Rough figures, taken from calculations and perturbed at random

Q: What does approximate HSE06 give for a complex of a C atom occupying an Al site and substitutional Y on the Al sublattice in α-Al2O3?
A: The binding energy evaluated at mid-gap is 0.91 eV.

Task: estimate the approximate HSE06 result for the Mg_Hf-Sr_Hf complex in polar orthorhombic HfO2 (remark: the host may rearrange around Mg_Hf–Sr_Hf(-2)).
Answer: (-2/-4) level measured from the valence band maximum 2.12 eV

Task: estimate the approximate HSE06 result for substitutional S on the C sublattice next to a N interstitial in 4H-SiC.
Answer: +1/-1 level, VBM-referenced 2.82 eV

Q: What does approximate HSE06 give for As on Si's site next to N on O's site in alpha-quartz SiO2 (remark: the host may rearrange around As_Si–N_O(-2))?
A: The transition level below conduction band (0/-2) is 1.25 eV.

Task: estimate the approximate HSE06 result for Zr at an Al site next to a H_i interstitial in wurtzite AlN (P63mc).
Answer: binding energy for E_F pinned at mid-gap 0.48 eV